Estimates from a network trained on simulations for materials that may not exist (not simulated directly).

ML-vdW-DF3-opt2 run on monoclinic Na₂Cu₂S₃ (space group C2/m) finished: estimated band gap = 0.0 eV
ML-r²SCAN+rVV10 run on trigonal SrUZrTe₆ (space group P3̄1c) finished: estimated band gap = 0.4 eV
ML-r²SCAN run on LaMgAu2Ga (space group I-4m2) finished: estimated band gap = 0.0 eV
ML-r²SCAN run on rhombohedral Sc₃Ni₈Ir (space group R3m) finished: estimated band gap = 0.0 eV